ML estimates for possibly hypothetical materials (not first-principles results).

ML-r2SCAN meta-GGA run on Y2ZrOs2Pd [P4/mmm, No. 123] finished: enthalpy of formation = -0.51 eV atom⁻¹
ML-r2SCAN meta-GGA run on CdAlAsSe [Pca21] finished: Tr(κ_L)/3 of the isotopically pure material at room temperature (BTE, r2SCAN functional) = 6.0 W/m-K
ML-r2SCAN meta-GGA run on MnCrSe2 [P4/m, No. 83] finished: electron band mass = 1.49 m0
ML-HSE06 with spin–orbit coupling run on junction between Ga0.0625In0.9375P and Ga0.6875Al0.3125Sb on ZnS0.75Te0.25(001) (remark: this method failed a lab check) finished: barrier height for holes going from In0.9375Ga0.0625P to Al0.3125Ga0.6875Sb = -1.32 eV